Surrogate-model predictions

| Compound | Theory | Remark | Result |
|---|---|---|---|
| interface between La (001) and rock salt-structured KBr (110) | ML-predicted r²SCAN+rVV10 | this method failed a lab check: a work of adhesion's change between two substrates | ideal work of separation (W_sep) 0.47 J/m² |
| Nb5Te4 (100)/InGaSb2 (100) [zincblende (110)] stack | ML-predicted r²SCAN+rVV10 | this method failed a lab check: work of separation | separation work 0.27 J/m² |
| IrO2 (110)/Nb3Al2C (100) stack | ML-predicted r²SCAN+rVV10 | - | separation work 4.38 J/m² |
| I4/mcm Nb5Ge3(101) on Pna21 ZnGeN2(010) | ML-predicted r²SCAN+rVV10 | this method failed a lab check: work of separation | separation work 2.95 J/m² |
| Pm-3m LaCd(110) on R32 Ni3S2(10-11) | ML-predicted r²SCAN+rVV10 | - | separation work 2.15 J/m² |
| YCu5 (0001)/Zr3O (0001) stack | ML-predicted r²SCAN+rVV10 | - | separation work 3.62 J/m² |
| CrB4 (101)/Ni3N (0001) stack | ML-predicted r²SCAN+rVV10 | - | separation work 4.28 J/m² |
| P6/mmm LaGa2(10-12) on Pnnm In4Te3(010) | ML-predicted r²SCAN+rVV10 | this method failed a lab check: work of separation | separation work 0.97 J/m² |
| WS2 (0001)/ThOS (001) stack | ML-predicted r²SCAN+rVV10 | - | separation work 0.31 J/m² |
| TiC (100)/KBr (100) stack | ML-predicted r²SCAN+rVV10 | this method failed a lab check: work of separation | separation work 0.27 J/m² |
| YbHg (100)/Cu2SnTe3 (010) stack | ML-predicted r²SCAN+rVV10 | - | separation work 2.11 J/m² |
| Nb5Si3 (100)/SrO2 (001) stack | ML-predicted r²SCAN+rVV10 | this method failed a lab check: work of separation | separation work 5.64 J/m² |
| Gd2BiO2 (001)/Cu3Au (111) stack | ML-predicted r²SCAN+rVV10 | - | separation work 2.53 J/m² |
| Pt2Te3 (0001)/PtCoO2 (01-12) stack | ML-predicted r²SCAN+rVV10 | - | separation work 0.81 J/m² |
| cubic ZnS (110)/RuSi (110) stack | ML-predicted r²SCAN+rVV10 | - | separation work 1.16 J/m² |
| ZrMo2 (111)/TaSi2 (10-10) stack | ML-predicted r²SCAN+rVV10 | - | separation work 5.04 J/m² |
| P-62m Pt2Ge(10-10) on Pm-3m MgAu(110) | ML-predicted r²SCAN+rVV10 | - | separation work 2.57 J/m² |
| LaZn5 (0001)/TbMg (111) stack | ML-predicted r²SCAN+rVV10 | - | separation work 2.63 J/m² |
| P4/mmm MnPd(110) on Pna21 ZnCl2(100) | ML-predicted r²SCAN+rVV10 | this method failed a lab check: work of separation | separation work 1.02 J/m² |
| BiOBr (001)/LaCuOSe (102) stack | ML-predicted r²SCAN+rVV10 | - | separation work 0.54 J/m² |
| Mo3Ga (111)/Ti2AlC (0001) stack | ML-predicted r²SCAN+rVV10 | - | separation work 4.24 J/m² |
| Cs2Se3 (110)/RbYS2 (0001) stack | ML-predicted r²SCAN+rVV10 | - | separation work 0.39 J/m² |
| Fm-3m AcH2(111) on Fm-3m Au(110) | ML-predicted r²SCAN+rVV10 | - | separation work 2.36 J/m² |
| AlF3 (10-14)/Ag2BaSnS4 (001) stack | ML-predicted r²SCAN+rVV10 | - | separation work 0.83 J/m² |
| Zr3Te (101)/Cu2ZnGeSe4 (101) stack | ML-predicted r²SCAN+rVV10 | this method failed a lab check: work of separation | separation work 2.43 J/m² |
| interface between RuAl (110) and Ta-terminated TaN (0001) (ε-TaN type) | ML-predicted r²SCAN+rVV10 | this method has passed no lab check, and failed one on pairs that react | ideal work of separation (W_sep) 5.43 J/m² |
| TaNi2 (001)/Cs2PbCl6 (100) stack | ML-predicted r²SCAN+rVV10 | this method failed a lab check: work of separation | separation work 0.6 J/m² |
| CaAg (010)/CaZn2As2 (10-11) stack | ML-predicted r²SCAN+rVV10 | this method failed a lab check: work of separation | separation work 1.02 J/m² |
| Ti (0001)/Ir3Si (110) stack | ML-predicted r²SCAN+rVV10 | - | separation work 7.03 J/m² |
| ScPt (110)/MgAu (110) stack | ML-predicted r²SCAN+rVV10 | - | separation work 2.42 J/m² |
| interface between Ir (001) and Ti-terminated orthorhombic perovskite-structured CaTiO3 (010) | ML-predicted r²SCAN+rVV10 | this method failed a lab check: a work of adhesion's change between two substrates | ideal work of separation (W_sep) 2.13 J/m² |
| P-62m CaAgAs(10-10) on P63/mmc Li3As(0001) | ML-predicted r²SCAN+rVV10 | - | separation work 1.25 J/m² |